Machine-learning estimates, not calculations

Q: What does estimated HSE06 give for the N–vacancy complex (N(O)–V(Hf)) in ferroelectric orthorhombic hafnium dioxide (remark: shallow levels aren't counted)?
A: The E(0/+3) - E_VBM is 2.13 eV.

Task: estimate the estimated HSE06 result for F on O's site next to W on Ga's site in β-Ga2O3 [C2/m] (remark: shallow levels aren't counted).
Answer: E(+1/+2) - E_VBM 2.98 eV

Task: estimate the surrogate HSE06 result for the Ca–Te complex (Ca(Zr)–Te(O)) in m-zirconium oxide (remark: shallow levels aren't counted).
Answer: E(+4/+6) - E_VBM 0.34 eV

Q: What does ML-estimated HSE06 give for Zr on Ga's site next to interstitial Ga in wurtzite GaN [P63mc] (remark: shallow levels aren't counted)?
A: The E(+2/+4) - E_VBM is 1.52 eV.

Task: estimate the ML-predicted HSE06 result for the Sc–Sn complex (Sc(C)–Sn(C)) in 4H-carborundum (remark: shallow levels aren't counted).
Answer: E(0/+1) - E_VBM 1.55 eV

Q: What does estimated HSE06 give for Si on Al's site next to Si on Al's site in alpha-Al2O3 [R-3c] (remark: shallow levels aren't counted)?
A: The E(-2/0) - E_VBM is 6.9 eV.

Q: What does estimated HSE06 give for the Lu–Ti complex (Lu(Zr)–Ti(Hf)) in HfZrO₄ (hafnium zirconate) [Pc] (ordered alloy) (remark: shallow levels aren't counted)?
A: The E(0/+1) - E_VBM is 0.6 eV.

Task: estimate the surrogate HSE06 result for N on Si's site next to interstitial vanadium (V, which isn't a vacancy) in diamond cubic Si [Fd-3m] (remark: shallow levels aren't counted).
Answer: E(0/+1) - E_VBM 0.54 eV

Q: What does surrogate HSE06 give for the Mg–N complex (Mg(C)–Nᵢ) in C (carbon) [Fd-3m] (remark: shallow levels aren't counted)?
A: The E(-1/0) - E_VBM is 2.85 eV.